Machine-learning estimates, not calculations

| Crystal | System | Theory | Binding energy at E_F = the conduction band's bottom [eV] |
|---|---|---|---|
| polar orthorhombic HfO2 | lutetium replacing a hafnium atom next to a silicon atom occupying a hafnium site | ML-estimated HSE06 | -0.1 |